Properties predicted by machine learning for real and hypothetical materials.

(001) ZnSiAs2 surface (I-42d), from the bulk band edges
functional: ML-HSE06 hybrid DFT
valence band maximum below the vacuum level: 5.63 eV

(01-15) Y3ScGe4Te12 surface (R-3), from the bulk band edges
functional: ML-r2SCAN meta-GGA
valence band maximum below the vacuum level: 5.56 eV

(10-14) MgMnO3 ilmenite surface, from the bulk band edges
functional: ML-HSE06 hybrid DFT
valence band maximum below the vacuum level: 8.57 eV

(100) Sc7Ga(AsO4)8 surface (C2/m), from the bulk band edges
functional: ML-r2SCAN meta-GGA
valence band maximum below the vacuum level: 8.16 eV